Surrogate-model predictions

Q: What does surrogate r2SCAN+rVV10 give for tetragonal MoO₂(101) on a columbite MgNb₂O₆(100) substrate (remark: this method failed a lab check: work of separation)?
A: The work of separation is 1.5 J/m².

Q: What does surrogate r2SCAN+rVV10 give for trigonal Sc₂C(0001) on a cubic PbSe(100) substrate (remark: this method failed a lab check: work of separation)?
A: The work of separation is 2.4 J/m².

Q: What does surrogate r2SCAN+rVV10 give for AgMg(110) on B-ended ZrB2(0001) (aluminium diboride structure) (remark: this method has passed no lab check, and failed one on pairs that react)?
A: The work of separation is 3.3 J/m².

Task: estimate the surrogate r2SCAN+rVV10 result for Pm-3m UO3(110) on F-43m InP(100).
Answer: work of separation 1.5 J/m²

Q: What does surrogate r2SCAN+rVV10 give for cubic LaZn(110) on a L21 Co₂FeAl(100) substrate?
A: The work of separation is 3.5 J/m².

Task: estimate the surrogate r2SCAN+rVV10 result for the interface between K(110) and rock salt-type NbN(110) (remark: this method has passed no lab check, and failed one on pairs that react).
Answer: work of separation 1.2 J/m²

Task: estimate the surrogate r2SCAN+rVV10 result for tetragonal AgAlS₂(101) on an antifluorite Li₂O(111) substrate.
Answer: work of separation 0.4 J/m²

Task: estimate the surrogate r2SCAN+rVV10 result for C15 ScNi₂(100) on a tetragonal Zr₉S₂(001) substrate.
Answer: work of separation 3.7 J/m²

Q: What does surrogate r2SCAN+rVV10 give for cubic LaRu₂(111) on an orthorhombic Ti₆Ge₅(110) substrate?
A: The work of separation is 3 J/m².

Q: What does surrogate r2SCAN+rVV10 give for hexagonal Sr(101̄0) on a hexagonal SrCuAs(0001) substrate (remark: this method failed a lab check: work of separation)?
A: The work of separation is 1.3 J/m².

Q: What does surrogate r2SCAN+rVV10 give for cubic MnS(100) on an orthorhombic Ba₂ZnSb₂(010) substrate?
A: The work of separation is 0.7 J/m².

Q: What does surrogate r2SCAN+rVV10 give for bcc Mo(110) on a rutile IrO₂(101) substrate?
A: The work of separation is 4.9 J/m².

Task: estimate the surrogate r2SCAN+rVV10 result for fcc Pt(111) on a cubic GaN(111)B substrate (remark: this method failed a lab check: work of separation).
Answer: work of separation 2.5 J/m²

Task: estimate the surrogate r2SCAN+rVV10 result for P6/mmm HfB2(10-11) on Pnma Ni2Si(001).
Answer: work of separation 4.1 J/m²

Q: What does surrogate r2SCAN+rVV10 give for Fm-3m PaAs(100) on Fm-3m Ni(100)?
A: The work of separation is 3.6 J/m².

Q: What does surrogate r2SCAN+rVV10 give for P6222 TaGe2(10-10) on Pm-3n V3Sb(100)?
A: The work of separation is 3.9 J/m².

Task: estimate the surrogate r2SCAN+rVV10 result for tetragonal Ti₅Te₄(100) on a cubic ScAs(100) substrate.
Answer: work of separation 0.5 J/m²

Q: What does surrogate r2SCAN+rVV10 give for Cu3Au(111) on Ga2O3(0001) (corundum structure) (remark: this method failed a lab check: a work of adhesion's change between two substrates)?
A: The work of separation is 1.4 J/m².

Task: estimate the surrogate r2SCAN+rVV10 result for cubic NaBr(100) on a β-YSF(101̄0) substrate.
Answer: work of separation 0.2 J/m²

Q: What does surrogate r2SCAN+rVV10 give for I4/mmm NbPd3(001) on P63/mmc PtSn(10-10)?
A: The work of separation is 2.7 J/m².

Q: What does surrogate r2SCAN+rVV10 give for cubic RhSi(100) on a rhombohedral MgPSe₃(0001) substrate (remark: this method failed a lab check: work of separation)?
A: The work of separation is 0.6 J/m².

Task: estimate the surrogate r2SCAN+rVV10 result for hexagonal SrCuAs(0001) on an orthorhombic K₂S₃(110) substrate.
Answer: work of separation 1 J/m²

Q: What does surrogate r2SCAN+rVV10 give for Fm-3m VH2(111) on Fd-3m Si(111) (remark: this method failed a lab check: work of separation)?
A: The work of separation is 1.9 J/m².

Q: What does surrogate r2SCAN+rVV10 give for L10 NbIr(100) on a rhombohedral MoS₂(0001) substrate (remark: this method failed a lab check: work of separation)?
A: The work of separation is 1.9 J/m².

Q: What does surrogate r2SCAN+rVV10 give for tetragonal V₃B₂(201) on a cubic ScPt(110) substrate?
A: The work of separation is 3.7 J/m².

Q: What does surrogate r2SCAN+rVV10 give for hexagonal Pt₂B(0001) on a pyrite-type PdAs₂(111) substrate?
A: The work of separation is 2.4 J/m².

Task: estimate the surrogate r2SCAN+rVV10 result for hexagonal ZrB₂(101̄1) on a hexagonal ScB₂(101̄1) substrate.
Answer: work of separation 5.9 J/m²

Task: estimate the surrogate r2SCAN+rVV10 result for Cmcm FeAl6(001) on Pm-3m NdCd(100).
Answer: work of separation 2.7 J/m²

Task: estimate the surrogate r2SCAN+rVV10 result for cubic TiN(100) on a half-Heusler DyNiSb(100) substrate (remark: this method failed a lab check: work of separation).
Answer: work of separation 1.6 J/m²

Q: What does surrogate r2SCAN+rVV10 give for the interface between CuAu(101) and rock salt-type NbN(001) (remark: this method has passed no lab check, and failed one on pairs that react)?
A: The work of separation is 1.8 J/m².

Task: estimate the surrogate r2SCAN+rVV10 result for tetragonal Sr₃Ti₂O₇(001) on an orthorhombic PdS₂(001) substrate.
Answer: work of separation 0.6 J/m²

Task: estimate the surrogate r2SCAN+rVV10 result for tetragonal Co₂B(110) on a cubic CoAl(110) substrate.
Answer: work of separation 4.6 J/m²